GaSb/In0.9375Ga0.0625As0.8125P0.1875 on In0.3125Ga0.6875Sb(001) / ML-HSE06+SOC (remark: this method failed a lab check) / CBM of the second layer relative to the first layer: -0.71 eV